Surrogate-model predictions for real and hypothetical materials (not simulated directly).

NiP3/GaN(000-1) Schottky contact
functional: ML-r2SCAN with HSE06 band edges
remark: this method failed a lab check
hole barrier: 2.7 eV

PdSn/6H-SiC(0001) Schottky contact
functional: ML-r2SCAN with HSE06 band edges
remark: this method failed a lab check
hole barrier: 1.6 eV

Sc3CoC4 on 4H-SiC(0001)
functional: ML-r2SCAN with HSE06 band edges
remark: this method failed a lab check
hole barrier: 1.9 eV

V3Ir/SiGe(001) Schottky contact
functional: ML-r2SCAN with HSE06 band edges
remark: this method failed a lab check
hole barrier: 0.3 eV